Output of a DFT surrogate for real and hypothetical materials

- In(101)/Mo5Si3(101) junction: ML-r2SCAN+rVV10 (remark: this method failed a lab check) separation work 2.48 J/m^2
- Zr(10-11)/SrSe(100) junction: ML-r2SCAN+rVV10 (remark: this method failed a lab check) separation work 1.11 J/m^2
- TiO2(110) [P4_2/mnm]/GeSe(100) junction: ML-r2SCAN+rVV10 (remark: this method failed a lab check) separation work 0.32 J/m^2
- SnSe(010) [Cmcm]/As2Se3(010) junction, fit 2: ML-r2SCAN+rVV10 (remark: this method failed a lab check) separation work 0.36 J/m^2
- KMgF3(110)/Si(110) junction: ML-r2SCAN+rVV10 (remark: this method failed a lab check) separation work 1.01 J/m^2
- Ti2AlC(0001)/LiCl(100) junction: ML-r2SCAN+rVV10 (remark: this method failed a lab check) separation work 0.69 J/m^2
- Pd2Si(11-21)/LaRu2(111) junction: ML-r2SCAN+rVV10 (remark: this method failed a lab check) separation work 2.82 J/m^2
- Pnnm CrB4(001) on Fd-3m Si(100): ML-r2SCAN+rVV10 (remark: this method failed a lab check) separation work 2.97 J/m^2
- P-3m1 Ge2As2Te5(0001) on Fd-3m Ge(100): ML-r2SCAN+rVV10 (remark: this method failed a lab check) separation work 0.71 J/m^2
- Be(10-11)/InP(100) junction, fit 4: ML-r2SCAN+rVV10 (remark: this method failed a lab check) separation work 1.71 J/m^2
- Ag2GeO3(010)/Bi2GeTe4(0001) junction: ML-r2SCAN+rVV10 (remark: this method failed a lab check) separation work 0.64 J/m^2
- ZnSe(110)/ZrSiO4(110) junction: ML-r2SCAN+rVV10 (remark: this method failed a lab check) separation work 0.46 J/m^2